In place of calculations or measurements, all entries below give a machine-learned model's estimate of what the named method would yield. Some random noise has been added.

ML-hybrid DFT (HSE06) puts the binding energy (positive if they attract) (between neutral defects) for the (Fe_Si + Ti_Si) complex in Si at 1.5 eV.
Note on a niobium–tantalum defect pair (Nb(Y)–Ta(Y)) in cubic Y2O3 (Ia-3): association energy for neutral defects (> 0 is attractive) with ML-hybrid DFT (HSE06) is -0.9 eV.
Density functional theory with ML-DFT (r2SCAN) puts the dopant segregation energy for the Cu_i defect where a-Y2O3 meets SiGe(001) (remark: an idealized interface; a learned potential made the glass) at -1.0 eV.
What does ML-hybrid DFT (HSE06) give for the total complex binding energy (summed formation energies of the neutral constituents minus that of the neutral cluster) of the vacancy-centred Ge3AlV cluster in diamond cubic Si (Fd-3m)? 3.1 eV.
